Surrogate-model predictions for known or invented materials (not first-principles results):

We ran ML-r2SCAN with hybrid band edges on the a-La0.7Sc0.3Se1.29N0.14/Ga2AsP heterojunction (remark: a learned potential made the glass; this method failed a lab check) and found that its conduction band discontinuity (La0.7Sc0.3Se1.29N0.14 relative to Ga2AsP) is 0.8 eV.

When the a-Pr0.8Lu0.2O1.09N0.27/GaN heterojunction is calculated with ML-r2SCAN with hybrid band edges (remark: a learned potential made the glass; this method failed a lab check; 4f levels left out), the conduction band discontinuity (Pr0.8Lu0.2O1.09N0.27 relative to GaN) is 0.8 eV.

When amorphous Hf0.9Sr0.1O1.63N0.18 on monolayer WS2 is calculated with ML-r2SCAN with hybrid band edges (remark: a learned potential made the glass; this method failed a lab check), the conduction band discontinuity (Hf0.9Sr0.1O1.63N0.18 relative to WS2) is 2.3 eV.

We ran ML-r2SCAN with hybrid band edges on amorphous Nb0.8Zr0.2O2.4 on 4H-SiC (remark: a learned potential made the glass; this method failed a lab check) and found that its conduction band discontinuity (Nb0.8Zr0.2O2.4 relative to 4H-SiC) is -0.2 eV.

When the a-P2Si2O9/WSe2 monolayer heterojunction is calculated with ML-r2SCAN with hybrid band edges (remark: a learned potential made the glass; this method failed a lab check), the conduction band discontinuity (P2Si2O9 relative to WSe2) is 2.0 eV.

We ran ML-r2SCAN with hybrid band edges on amorphous ScBO3 on GaN (remark: a learned potential made the glass; this method failed a lab check) and found that its conduction band discontinuity (ScBO3 relative to GaN) is 2.9 eV.

When the a-ErO0.91N0.39/3C-SiC heterojunction is calculated with ML-r2SCAN with hybrid band edges (remark: a learned potential made the glass; this method failed a lab check; 4f levels left out), the conduction band discontinuity (Er1O0.91N0.39 relative to 3C-SiC) is 1.8 eV.

When amorphous Ti0.6Lu0.4O1.8 on monolayer WS2 is calculated with ML-r2SCAN with hybrid band edges (remark: a learned potential made the glass; this method failed a lab check), the conduction band discontinuity (Ti0.6Lu0.4O1.8 relative to WS2) is 1.0 eV.

We ran ML-r2SCAN with hybrid band edges on the a-La0.9Tm0.1O1.5/4H-SiC heterojunction (remark: a learned potential made the glass; this method failed a lab check; 4f levels left out) and found that its conduction band discontinuity (La0.9Tm0.1O1.5 relative to 4H-SiC) is 0.0 eV.

When the a-Si0.8Dy0.2O1.9/Si heterojunction is calculated with ML-r2SCAN with hybrid band edges (remark: a learned potential made the glass; this method failed a lab check; 4f levels left out), the conduction band discontinuity (Si0.8Dy0.2O1.9 relative to Si) is 2.5 eV.

When the a-Sr0.8Zr0.2O1.2/4H-SiC heterojunction is calculated with ML-r2SCAN with hybrid band edges (remark: a learned potential made the glass; this method failed a lab check), the conduction band discontinuity (Sr0.8Zr0.2O1.2 relative to 4H-SiC) is -0.4 eV.

When the a-Sr0.6Hf0.4O1.4/MoSe2 monolayer heterojunction is calculated with ML-r2SCAN with hybrid band edges (remark: a learned potential made the glass; this method failed a lab check), the conduction band discontinuity (Sr0.6Hf0.4O1.4 relative to MoSe2) is 3.2 eV.